Surrogate-model predictions

We ran ML-estimated r2SCAN+rVV10 on tetragonal HfO2(100) covered by AlB2-type YSi2(11-20) (remark: this method failed a lab check: work of separation) and found that its work of separation is 1.33 J m⁻². We ran ML-estimated r2SCAN+rVV10 on NaBr(100) covered by KCuO2(010) and found that its work of separation is 0.2 J m⁻². When PdGa(110) covered by Mg(10-10) is calculated with ML-estimated r2SCAN+rVV10, the work of separation is 2.48 J m⁻². When AlSb(111)B covered by Mg(0001) is calculated with ML-estimated r2SCAN+rVV10 (remark: this method failed a lab check: work of separation), the work of separation is 0.89 J m⁻². When C-type Pr2O3(100) covered by hexagonal NbN(10-10) is calculated with ML-estimated r2SCAN+rVV10 (remark: this method failed a lab check: work of separation), the work of separation is 1.27 J m⁻². We ran ML-estimated r2SCAN+rVV10 on NaScO2(0001) covered by LaRh2(111) (remark: this method failed a lab check: work of separation) and found that its work of separation is 1.83 J m⁻². We ran ML-estimated r2SCAN+rVV10 on I-42d ZnGeP2(110) on P42/m PdS(101) and found that its work of separation is 1.27 J m⁻². When R-3m Sr2NBr(10-14) on P-3m1 CaMg2As2(10-11) is calculated with ML-estimated r2SCAN+rVV10, the work of separation is 0.93 J m⁻².